A fitted model's guesses for known or invented materials:

Within ML-r²SCAN+rVV10, Ir(001) on HfC(110) (rock salt structure) (remark: this method failed a lab check) is found to have an ideal work of separation (W_sep) of 5.4 J/m^2.
Cu(001) bonded to antifluorite-structured Li2O(111) was studied in ML-r²SCAN+rVV10 (remark: this method failed a lab check), where its ideal work of separation (W_sep) equals 0.7 J/m^2.
Within ML-r²SCAN+rVV10, RuAl(110) on KBr(001) (rock salt structure) (remark: this method failed a lab check) is found to have an ideal work of separation (W_sep) of 0.5 J/m^2.
Within ML-r²SCAN+rVV10, Zn(0001) bonded to B-type pentoxide-structured Ta2O5(100) (remark: this method failed a lab check) is found to have an ideal work of separation (W_sep) of 0.5 J/m^2.
Within ML-r²SCAN+rVV10, CuZn(110) bonded to baryte-structured BaSO4(001) (remark: this method failed a lab check) is found to have an ideal work of separation (W_sep) of 0.4 J/m^2.
Cd(0001) on KCl(110) (rock salt structure) was studied in ML-r²SCAN+rVV10 (remark: this method failed a lab check), where its ideal work of separation (W_sep) equals 0.3 J/m^2.
Within ML-r²SCAN+rVV10, Ga(010) on Mg-ended KMgF3(001) (cubic perovskite structure) (remark: this method failed a lab check) is found to have an ideal work of separation (W_sep) of 0.3 J/m^2.
Within ML-r²SCAN+rVV10, Nb(110) bonded to orthorhombic perovskite-structured YAlO3(001) (remark: this method failed a lab check) is found to have an ideal work of separation (W_sep) of 2.1 J/m^2.
TiN(001) on LaAlO3(11−20) (rhombohedral perovskite structure) was studied in ML-r²SCAN+rVV10 (remark: this method failed a lab check), where its ideal work of separation (W_sep) equals 1.1 J/m^2.
Ga(010) bonded to Sr-terminated cubic perovskite-structured SrVO3(001) was studied in ML-r²SCAN+rVV10 (remark: this method failed a lab check), where its ideal work of separation (W_sep) equals 0.9 J/m^2.
Rh(001) bonded to delafossite-structured PtCoO2(11−20) was studied in ML-r²SCAN+rVV10 (remark: this method failed a lab check), where its ideal work of separation (W_sep) equals 3.0 J/m^2.
Au(001) on Ta2C(01−11) (anti-CdI2 structure) was studied in ML-r²SCAN+rVV10 (remark: this method failed a lab check), where its ideal work of separation (W_sep) equals 3.2 J/m^2.
Within ML-r²SCAN+rVV10, RuAl(110) bonded to β-YF3-structured YF3(111) (remark: this method failed a lab check) is found to have an ideal work of separation (W_sep) of 0.7 J/m^2.
Within ML-r²SCAN+rVV10, Ca(111) on Li-ended LiAlO2(101) (γ-LiAlO2 structure) (remark: this method failed a lab check) is found to have an ideal work of separation (W_sep) of 0.9 J/m^2.
Ca(001) bonded to bismite-structured Bi2O3(−101) was studied in ML-r²SCAN+rVV10 (remark: this method failed a lab check), where its ideal work of separation (W_sep) equals 2.8 J/m^2.
Sn(100) bonded to rhombohedral perovskite-structured LaAlO3(10−14) was studied in ML-r²SCAN+rVV10 (remark: this method failed a lab check), where its ideal work of separation (W_sep) equals 0.7 J/m^2.